Formula  Functional  Remark  EWF [eV]
Co3Ir/a-HfO2, with 4.5 O/nm² at the interface  ML-r2SCAN  a learned potential made the glass; this method failed a lab check  5.1
GaLa on amorphous HfSiO4  ML-r2SCAN  a learned potential made the glass; this method failed a lab check  3.7
largely disordered Zr3Zn/a-Al2O3  ML-r2SCAN  a learned potential made the glass; this method failed a lab check  3.7
crystalline HfAlC2/a-HfO2  ML-r2SCAN  a learned potential made the glass; this method failed a lab check  3.6
NiTi/a-ZrO2, with 4.5 O/nm² at the interface  ML-r2SCAN  a learned potential made the glass; this method failed a lab check  3.8
Hf3Mo/a-HfO2, with 4.5 O/nm² at the interface  ML-r2SCAN  a learned potential made the glass; this method failed a lab check  3.5
TaV on amorphous HfO2  ML-r2SCAN  a learned potential made the glass; this method failed a lab check  3.8
largely disordered Ga3W on amorphous Al2O3  ML-r2SCAN  a learned potential made the glass; this method failed a lab check  4.1
Pt3Os/a-SiO2  ML-r2SCAN  a learned potential made the glass; this method failed a lab check  5.0
MgBa on amorphous HfO2  ML-r2SCAN  a learned potential made the glass; this method failed a lab check  3.2
Mn3Ti on amorphous HfO2  ML-r2SCAN  a learned potential made the glass; this method failed a lab check  3.8
CaSc/a-ZrO2  ML-r2SCAN  a learned potential made the glass; this method failed a lab check  3.5